Machine-learning estimates, not calculations

{"compound": "Pt(111) coating on FeSi-type RhSi(001)", "method": "surrogate r2SCAN+rVV10", "remark": "this method has passed no lab check, and failed one on pairs that react", "work of separation [J/m²]": 3.5}
{"compound": "ScNbO4(110) [P2/c] covered by NiSi(111) [Pnma]", "method": "surrogate r2SCAN+rVV10", "remark": "this method failed a lab check: work of separation", "work of separation [J/m²]": 1.42}
{"compound": "SrMg2As2(0001) [P-3m1] covered by YAg(111) [Pm-3m]", "method": "surrogate r2SCAN+rVV10", "remark": "this method failed a lab check: work of separation", "work of separation [J/m²]": 1.44}
{"compound": "MgBr2(0001) [P-3m1] covered by ZnSe(111)B [F-43m]", "method": "surrogate r2SCAN+rVV10", "work of separation [J/m²]": 0.28}
{"compound": "Ag(111) [Fm-3m] covered by CoSn(10-10) [P6/mmm]", "method": "surrogate r2SCAN+rVV10", "work of separation [J/m²]": 2.16}
{"compound": "Rh(100) [Fm-3m] covered by Ir2Si(100) [Pnma]", "method": "surrogate r2SCAN+rVV10", "work of separation [J/m²]": 4.96}
{"compound": "RbI(110) [Fm-3m] covered by AlNbO4(110) [C2/m]", "method": "surrogate r2SCAN+rVV10", "work of separation [J/m²]": 0.58}
{"compound": "Cu2CdGeTe4(110) [I-42m] covered by AgAlTe2(110) [I-42d]", "method": "surrogate r2SCAN+rVV10", "work of separation [J/m²]": 0.69}
{"compound": "Hf2Si(101) [I4/mcm] covered by YH2(111) [Fm-3m]", "method": "surrogate r2SCAN+rVV10", "work of separation [J/m²]": 2.08}
{"compound": "P213 CoSi(100) on Fm-3m AgCl(100)", "method": "surrogate r2SCAN+rVV10", "remark": "this method failed a lab check: work of separation", "work of separation [J/m²]": 1.19}
{"compound": "InPO4(010) [Cmcm] covered by Co(100) [Fm-3m]", "method": "surrogate r2SCAN+rVV10", "remark": "this method failed a lab check: work of separation", "work of separation [J/m²]": 1.16}
{"compound": "I41/amd YSi2(103) on P63/mmc CuScO2(10-10)", "method": "surrogate r2SCAN+rVV10", "remark": "this method failed a lab check: work of separation", "work of separation [J/m²]": 0.89}
{"compound": "GaN(110) [F-43m] covered by Pd16S7(110) [I-43m]", "method": "surrogate r2SCAN+rVV10", "remark": "this method failed a lab check: work of separation", "work of separation [J/m²]": 1.99}
{"compound": "Cu2SnTe3(010) [Imm2] covered by LaGa2(10-11) [P6/mmm]", "method": "surrogate r2SCAN+rVV10", "work of separation [J/m²]": 1.35}
{"compound": "P63/mmc CuScO2(11-20) on Fm-3m CdF2(110)", "method": "surrogate r2SCAN+rVV10", "work of separation [J/m²]": 1.64}
{"compound": "Cmcm CrB(010) on Im-3m Nb(110)", "method": "surrogate r2SCAN+rVV10", "work of separation [J/m²]": 5.08}
{"compound": "Pa-3 PdAs2(100) on Fm-3m InTe(110)", "method": "surrogate r2SCAN+rVV10", "work of separation [J/m²]": 0.94}
{"compound": "Bi2MgO6(101) [P4_2/mnm] covered by Fe(110) [Im-3m]", "method": "surrogate r2SCAN+rVV10", "remark": "this method failed a lab check: work of separation", "work of separation [J/m²]": 4.59}
{"compound": "P6/mmm ZrB2(11-20) on Pm-3m LaCd(110)", "method": "surrogate r2SCAN+rVV10", "work of separation [J/m²]": 2.76}
{"compound": "BaSe(100) [Fm-3m] covered by Pt2Si3(0001) [P6_3/mmc]", "method": "surrogate r2SCAN+rVV10", "remark": "this method failed a lab check: work of separation", "work of separation [J/m²]": 1.05}
{"compound": "Pt(110) [Fm-3m] covered by CuAl(001) [C2/m]", "method": "surrogate r2SCAN+rVV10", "work of separation [J/m²]": 5.16}
{"compound": "I-42d MgGeP2(100) on Fm-3m PbS(110)", "method": "surrogate r2SCAN+rVV10", "work of separation [J/m²]": 0.55}
{"compound": "Fm-3m Co2MnAl(100) on Pnma SrNbO3(010)", "method": "surrogate r2SCAN+rVV10", "work of separation [J/m²]": 3.49}
{"compound": "Ba3P4(010) [Fdd2] covered by CaZn2P2(10-11) [P-3m1]", "method": "surrogate r2SCAN+rVV10", "work of separation [J/m²]": 0.68}
{"compound": "MgI2(0001) [P-3m1] covered by PdAs2(111) [Pa-3]", "method": "surrogate r2SCAN+rVV10", "remark": "this method failed a lab check: work of separation", "work of separation [J/m²]": 0.34}
{"compound": "Mo(100) [Im-3m] covered by YbIn(100) [Pm-3m]", "method": "surrogate r2SCAN+rVV10", "work of separation [J/m²]": 3.42}
{"compound": "F-43m InSb(100) on Pm-3m Na3OCl(100)", "method": "surrogate r2SCAN+rVV10", "work of separation [J/m²]": 1.1}
{"compound": "FeRh(100) [Pm-3m] covered by Ti(10-10) [P6_3/mmc]", "method": "surrogate r2SCAN+rVV10", "work of separation [J/m²]": 4.55}
{"compound": "P63/mmc Ho(10-11) on I4/mmm MoSi2(101)", "method": "surrogate r2SCAN+rVV10", "work of separation [J/m²]": 3.56}
{"compound": "Pm-3m HoTl(100) on R-3m CuRhO2(01-12)", "method": "surrogate r2SCAN+rVV10", "remark": "this method failed a lab check: work of separation", "work of separation [J/m²]": 3.86}
{"compound": "Fm-3m TaN(100) on Pm-3n V3Sn(100)", "method": "surrogate r2SCAN+rVV10", "work of separation [J/m²]": 3.29}
{"compound": "Li2PdO2(001) [Immm] covered by CuAl2(101) [I4/mcm]", "method": "surrogate r2SCAN+rVV10", "remark": "this method failed a lab check: work of separation", "work of separation [J/m²]": 1.58}